TiLi2Rb2Te4 [Immm, #71] by ML-r2SCAN+rVV10 -> hole effective mass 0.80 mₑ
(101)-oriented Zr7FO16 surface [P1, #1] by ML-r2SCAN -> surface formation energy 1.01 J/m^2
Sc3PAl3Sn2 [P-62m, #189] by ML-r2SCAN -> shear modulus of elasticity 35.4 GPa
amorphous B51Mg24Al19Se6 oxide by ML-r2SCAN (remark: a learned potential made the glass) -> low-frequency dielectric constant 6.06
PtSi2O6 [P21/c, #14] by ML-r2SCAN, with HSE06's ε∞ -> ε(0) 6.40
(001)-oriented ZnBiNa2Ge2 surface [P-4m2, #115] by ML-RPBE -> DFT-RPBE OH adsorption energy -0.15 eV
amorphous Ca28Se44P28 by ML-r2SCAN+rVV10 (remark: a learned potential made the glass) -> formation energy -0.95 eV atom⁻¹
Na3Cr(PO4)2 [C2/m] by ML-r2SCAN+U, with HSE06's ε∞ -> ε(0) 8.7
In0.3125Al0.1875Ga0.5Sb/In0.125Al0.875As0.5Sb0.5 interface, (001) orientation, at the in-plane lattice constant of InP by ML-HSE06 with spin–orbit coupling (remark: this method failed a lab check) -> barrier height for holes going from the first layer to the second layer 0.88 eV
(001)-oriented NaCd2GaPIr5 surface [Pm, #6] by ML-r2SCAN -> surface formation energy 1.00 J/m^2
Ca5Sr5BrNO10 [Pnma, #62] by ML-r2SCAN -> formation energy -2.70 eV atom⁻¹
Pd6HgSnMg3NaK [P21/m, #11] by ML-r2SCAN+rVV10 -> shear modulus of elasticity 19.0 GPa